Note: every value here is a machine-learned estimate of the named method's result; none was calculated or measured. Some random noise has been added.

For a complex of the lithium interstitial and a cobalt substitutional in Ge, the surrogate HSE06 association energy (positive means attraction) for neutral pair from neutral constituents is 1.5 eV.
Checked the surrogate HSE06 binding energy (positive if they attract) (between neutral defects) for a defect pair of a substitutional magnesium impurity and interstitial silver in Si and got 2.08 eV.
Evaluating the binding energy (positive if they attract) (between neutral defects) for a pair made of Li substituting for Si and interstitial W in zinc-blende Si0.5Ge0.5 (long-range-ordered alloy) with surrogate HSE06 gives 2.1 eV.
The surrogate HSE06 value of the complex binding energy (neutral defects, positive means attraction) for the molybdenum-chromium pair (MoSi–CrSi) in diamond cubic silicon is 1.3 eV.
Next is the bromine–cadmium complex (Br<sub>Ge</sub>–Cd<sub>Ge</sub>) in zincblende Si<sub>0.5</sub>Ge<sub>0.5</sub> (ordered alloy structure), where surrogate HSE06 puts the binding energy of the complex (neutral pair from neutral constituents, positive means attraction) at about 2.0 eV.
